Machine-learning estimates, not calculations

We ran surrogate r²SCAN+rVV10 on trigonal CaMg2As2(0001)/rhombohedral NiTiO3(0001) and found that its work of interfacial separation is 1.66 J/m².
We ran surrogate r²SCAN+rVV10 on monoclinic Nb2Se3(10-1)/orthorhombic Sr2Ta2O7(010) (remark: this method failed a lab check: work of separation) and found that its work of interfacial separation is 0.34 J/m².
We ran surrogate r²SCAN+rVV10 on cubic AgCl(100)/cubic KNiF3(100) and found that its work of interfacial separation is 0.83 J/m².
When cubic Cr3Si(111)/tetragonal BaHBr(001) is calculated with surrogate r²SCAN+rVV10 (remark: this method failed a lab check: work of separation), the work of interfacial separation is 0.71 J/m².
When cubic La2Zr2O7(110)/orthorhombic GdGaO3(100) is calculated with surrogate r²SCAN+rVV10, the work of interfacial separation is 1.3 J/m².
We ran surrogate r²SCAN+rVV10 on tetragonal Mo5Si3(110)/tetragonal TaP(001) and found that its work of interfacial separation is 5.03 J/m².
We ran surrogate r²SCAN+rVV10 on orthorhombic AlGaN2(110) [wurtzite (10-10)]/hexagonal Ba4Ta2O9(0001) and found that its work of interfacial separation is 1.38 J/m².
When Pm-3m Ni3Si(100) on P63/mmc La(0001) is calculated with surrogate r²SCAN+rVV10, the work of interfacial separation is 3.63 J/m².